Surrogate-model predictions

| crystal | method | work of separation [J/m²] |
|---|---|---|
| Cu2SiS3(010)/K3Bi(10-11) | estimated r2SCAN+rVV10 | 0.78 |